Estimates, from a fitted model

# ML-estimated fundamental gap [eV]; ML-estimated thermal conductivity λ [W/(m K)]
La$_2$PScO$_6$: 4.46 2.2
Mn$_5$P$_2$Ca$_3$O$_{16}$: 2.25 2.3
Ba$_2$Gd$_{0.57}$InSb$_{0.43}$Se$_5$: 2.06 0.54
NdVI5O16: 3.20 1.2
Pr2NiOsO6: 0.43 3.0
Cs2.25Rb0.75AsSe3: 2.30 0.49
Tm0.7Mn1.3O3: 1.32 2.9
Ba$_{0.08}$Sr$_{1.92}$P$_2$S$_3$O$_2$: 3.19 1.4
F$\bar{4}$3m Cd$_{0.84}$Zn$_{0.16}$Te: 1.62 2.4
CsLiS$_{0.75}$Se$_{0.25}$: 3.50 1.0
Eu$_2$ZnGe$_2$S$_6$O$_{0.5}$Se$_{0.5}$: 2.30 1.2
Gd(AgTe)$_3$: 0.68 0.44
Cs$_2$KDy$_4$I$_{15}$: 3.62 0.39
LaGaSi$_2$O$_7$: 6.47 2.6
BaLi$_2$Ge$_3$Te$_2$Se$_4$: 1.43 0.66
BaMg$_2$N$_2$: 2.32 4.4